Machine-learning estimates for materials that may not exist:

compound	space group	case	method	heat capacity at constant volume (C$_v$) [MJ/(m³ K)]
NiZnMnO4	Imma	at 300 K	ML-r²SCAN+U	3.06
Li$_2$MgSnSe$_4$	Pmn2$_1$	at 300 K	ML-r²SCAN	1.48
Li$_2$Ce$_4$Sm$_6$NpGe$_2$S$_{24}$	C2/c	at 300 K	ML-r²SCAN	1.63
La$_2$GeO$_4$(CN$_2$)	R3m	at 300 K	ML-r²SCAN	2.09
Y$_4$Te$_3$Ru$_4$Se$_4$S$_7$	R3m	at 300 K	ML-r²SCAN+rVV10	1.71
TmS$_5$	P2$_1$/m	at 300 K	ML-r²SCAN	1.63
Mn$_2$InCr$_3$O$_8$	R$\bar{3}$m	at 300 K	ML-r²SCAN	2.76
InSiTe$_3$	P$\bar{3}$1m	at 300 K	ML-r²SCAN+rVV10	1.25